a-Ta₀.₉Zr₀.₁O₂.₄₅/GaP heterojunction / ML-r2SCAN with hybrid band edges (remark: a learned potential made the glass; this method failed a lab check) / conduction band offset (barrier for electrons): 0.68 eV
amorphous In0.7Sc0.3O1.65 on Si / ML-r2SCAN with hybrid band edges (remark: a learned potential made the glass; this method failed a lab check) / conduction band offset (barrier for electrons): -0.77 eV